Predictions of a model fitted to DFT for materials that may not exist.

B2SeSF2 [Pm, #6]; ML-r2SCAN+rVV10; hole mass: 0.80 m_e
La2Zn2SbAsO2 [P4mm, #99]; ML-r2SCAN meta-GGA; hole mass: 0.37 m_e
RbCe2Pt2Cl17 [C2/m, #12]; ML-r2SCAN+rVV10; hole mass: 5.7 m_e
Na4AgVH8 [P3m1, #156]; ML-r2SCAN+U+rVV10; hole mass: 7.6 m_e
RbSr4Ca3Hg3As7 [C2/c]; ML-r2SCAN+rVV10; hole mass: 0.38 m_e
Pb2GaSbO6 [R3, #146]; ML-r2SCAN meta-GGA; hole mass: 1.64 m_e
Mg2NbN3 [Ama2, #40]; ML-r2SCAN meta-GGA; hole mass: 1.12 m_e
LaPtNbO6 [P21/c, #14]; ML-r2SCAN meta-GGA; hole mass: 3.3 m_e
ordered Rb2Sb1.5AsP0.5 [P21/c, #14]; ML-r2SCAN+rVV10; hole mass: 1.75 m_e
MnZnF4 [Pnc2]; ML-r2SCAN+U; hole mass: 9.3 m_e
Ra(OH)Cl [Pnma, #62]; ML-r2SCAN meta-GGA; hole mass: 3.9 m_e
Ba2CaLa6O12 [R-3m, #166]; ML-r2SCAN meta-GGA; hole mass: 2.97 m_e
NaLi2TaS4 [P-42m, #111]; ML-r2SCAN+rVV10; hole mass: 2.46 m_e
ordered Cs0.5Na0.5AuCl4 [C2/m, #12]; ML-r2SCAN+U+rVV10; hole mass: 3.7 m_e
Na2Co2GeO6 [C2/m, #12]; ML-r2SCAN meta-GGA; hole mass: 6.3 m_e
FeSb3O9 [P-1]; ML-r2SCAN meta-GGA; hole mass: 5.8 m_e